Estimated by a model fitted to DFT

crystal, space group, case, method, binding energy (positive if they attract) (Nb_Hf(0) + Zr_Hf(0) → Nb_Hf–Zr_Hf(0)) [eV]
monoclinic HfO2, P21/c, complex of Nb substituting for Hf and substitutional Zr on the Hf sublattice, ML-estimated HSE06, 0